Values estimated by a neural network:

At the ML-r2SCAN level, Pt2Bi (Pnma) shows a D_calc of 16.7 g/cm3.